Surrogate-model predictions

Calculations on Pm-3m HoTl(100) on P63mc MoN(10-10) with surrogate r²SCAN+rVV10 yield a work of separation per unit area of 3.71 J m-2.
With surrogate r²SCAN+rVV10, we obtain for a MgPdF6(0001)/trigonal SiO2(10-10) stack a work of separation per unit area of 1.31 J m-2.
Calculations on a MgCu2(111)/InGaAs2(100) [zincblende (110)] stack with surrogate r²SCAN+rVV10 (remark: this method failed a lab check: work of separation) yield a work of separation per unit area of 1.65 J m-2.
Calculations on a Nb4N5(100)/SrF2(111) stack with surrogate r²SCAN+rVV10 (remark: this method failed a lab check: work of separation) yield a work of separation per unit area of 1.24 J m-2.
With surrogate r²SCAN+rVV10, we obtain for a fcc Co(110)/CaCrO4(100) stack (remark: this method failed a lab check: work of separation) a work of separation per unit area of 1.77 J m-2.
Calculations on an Er(0001)/TmTl(100) stack with surrogate r²SCAN+rVV10 yield a work of separation per unit area of 2.64 J m-2.
With surrogate r²SCAN+rVV10, we obtain for a Fe(100)/monoclinic MoO2(100) stack a work of separation per unit area of 2.63 J m-2.
With surrogate r²SCAN+rVV10, we obtain for a PdGa(100)/SrS(100) stack (remark: this method failed a lab check: work of separation) a work of separation per unit area of 0.76 J m-2.
Calculations on a TaSi2(10-10)/Ta2Ni(101) stack with surrogate r²SCAN+rVV10 yield a work of separation per unit area of 4.97 J m-2.
With surrogate r²SCAN+rVV10, we obtain for P63/mmc Co(0001) on R-3c Ti2O3(11-20) a work of separation per unit area of 2.65 J m-2.
With surrogate r²SCAN+rVV10, we obtain for a hexagonal NbN(10-10)/RuSi(100) stack (remark: this method failed a lab check: work of separation) a work of separation per unit area of 2.8 J m-2.
With surrogate r²SCAN+rVV10, we obtain for a BaAg5(10-10)/TiW(100) [bcc (100)] stack a work of separation per unit area of 2.51 J m-2.
Calculations on a CoPt(001)/ScAl3N4(010) [wurtzite (11-20)] stack with surrogate r²SCAN+rVV10 (remark: this method failed a lab check: work of separation) yield a work of separation per unit area of 2.33 J m-2.
Calculations on a BeSiN2(010)/BaGeF6(01-12) stack with surrogate r²SCAN+rVV10 yield a work of separation per unit area of 1.32 J m-2.
Calculations on a ScGe(010)/AgLaOS(001) stack with surrogate r²SCAN+rVV10 (remark: this method failed a lab check: work of separation) yield a work of separation per unit area of 1.59 J m-2.
Calculations on Pmmm KAuO2(001) on R-3 Ba2BiSbO6(0001) with surrogate r²SCAN+rVV10 yield a work of separation per unit area of 0.6 J m-2.
With surrogate r²SCAN+rVV10, we obtain for a Sb2Te(0001)/SiC(110) [F-43m] stack (remark: this method failed a lab check: work of separation) a work of separation per unit area of 1.31 J m-2.
With surrogate r²SCAN+rVV10, we obtain for a fcc Co(111)/Pd2B(110) stack a work of separation per unit area of 2.92 J m-2.
Calculations on Pnma BaCu2Se2(101) on P-62m CaAgAs(10-10) with surrogate r²SCAN+rVV10 yield a work of separation per unit area of 1.54 J m-2.
Calculations on a NaF(100)/SmSI(0001) stack with surrogate r²SCAN+rVV10 yield a work of separation per unit area of 0.19 J m-2.
Calculations on a Fe4N(111)/LaH2(111) stack with surrogate r²SCAN+rVV10 yield a work of separation per unit area of 2.15 J m-2.
Calculations on a CoSn(0001)/Na2S(111) stack with surrogate r²SCAN+rVV10 (remark: this method failed a lab check: work of separation) yield a work of separation per unit area of 0.5 J m-2.
Calculations on an Ir(111) coating on AlF3(01−12) with surrogate r²SCAN+rVV10 (remark: this method failed a lab check: a work of adhesion's change between two substrates) yield an interface separation energy of 0.35 J m-2.
Calculations on a RbLaSe2(0001)/CaSb2O6(10-12) stack with surrogate r²SCAN+rVV10 yield a work of separation per unit area of 0.47 J m-2.
With surrogate r²SCAN+rVV10, we obtain for a Gd2BiO2(001)/SrTl(110) stack a work of separation per unit area of 1.89 J m-2.
Calculations on Fm-3m Rh(111) on I-42d CuInSe2(101) with surrogate r²SCAN+rVV10 (remark: this method failed a lab check: work of separation) yield a work of separation per unit area of 2.08 J m-2.
With surrogate r²SCAN+rVV10, we obtain for an Au(100)/RbCaF3(110) stack (remark: this method failed a lab check: work of separation) a work of separation per unit area of 0.54 J m-2.
With surrogate r²SCAN+rVV10, we obtain for a CaF2(111)/CdCl2(0001) stack a work of separation per unit area of 0.28 J m-2.
With surrogate r²SCAN+rVV10, we obtain for a V8N(110)/TiC(100) stack a work of separation per unit area of 4.06 J m-2.
Calculations on a Ca2Pt3O8(0001)/MgB7(001) stack with surrogate r²SCAN+rVV10 yield a work of separation per unit area of 1.71 J m-2.
Calculations on an Ag(100)/Mo2C(111) stack with surrogate r²SCAN+rVV10 yield a work of separation per unit area of 2.53 J m-2.
Calculations on a TaON(100)/Ca2Al2O5(010) stack with surrogate r²SCAN+rVV10 yield a work of separation per unit area of 1.9 J m-2.